# A fitted model's guesses for materials that may not exist

According to ML-DFT-r2SCAN, tetragonal Ti2AuIn (P4/mmm, #123) has a modulus of rigidity of 60 GPa.
At the ML-DFT-r2SCAN level, LaAl8Cr3InAg2 (R-3m) shows a modulus of rigidity of 62 GPa.